Approximate values: calculated results with some random noise added.

The approximate r²SCAN value of the unrelaxed work of separation for crystalline Ta₃TiN₄ on a-Al₂O₃ (remark: a learned potential made the glass) is about 0.6 J/m².
Property: unrelaxed work of separation W_sep; system: bismuth oxybromide monolayer/titanium diselenide; approximate r2SCAN+rVV10 value: 0.21 J/m².
Estimated unrelaxed work of separation W_sep for tungsten diselenide monolayer/ruthenium(112̄0) (approximate r2SCAN+rVV10): about 1.55 J/m².
The unrelaxed work of separation W_sep obtained with approximate r2SCAN+rVV10 for monolayer ZrSe3 on Au(100) (remark: the sheet didn't stay whole) is about 0.5 J/m².
Within approximate r2SCAN+rVV10, the unrelaxed work of separation W_sep for platinum ditelluride monolayer/molybdenum(100) (remark: the sheet didn't stay whole) comes to 2.9 J/m².
Here the unrelaxed work of separation W_sep for monolayer MoS2 on Ru(0001) is given by approximate r2SCAN+rVV10 as 1.69 J/m².
For a system consisting of crystalline hafnium carbide on a-HfO₂, with 7 interfacial O atoms per nm² (remark: a learned potential made the glass), the approximate r²SCAN unrelaxed work of separation is 2.30 J/m².
With approximate r²SCAN, the unrelaxed work of separation for Pb₃Sn on a-ZrO₂ (remark: a learned potential made the glass) is about 0.5 J/m².
The entry for AuNi on amorphous ZrO2 (remark: a learned potential made the glass) records the approximate r²SCAN unrelaxed work of separation as 1.43 J/m².
For the unrelaxed work of separation for crystalline Au₃Ni on a-Al₂O₃, with 4.5 interfacial O atoms per nm² (remark: a learned potential made the glass), the approximate r²SCAN value is 1.65 J/m².
The approximate r2SCAN+rVV10 result for the unrelaxed work of separation W_sep of gallium telluride monolayer/platinum(110) is about 1.81 J/m².
At the approximate r2SCAN+rVV10 level, the unrelaxed work of separation W_sep for monolayer InSe on TaN(110) (remark: the sheet didn't stay whole) is 4.6 J/m².
[approximate r²SCAN] The unrelaxed work of separation for crystalline V₃Al on a-HfSiO₄, with 4.5 interfacial O atoms per nm² (remark: a learned potential made the glass) is 1.42 J/m².
